Keep in mind that the ML-estimated Young's modulus E of AgHgInSe3 is 39 GPa.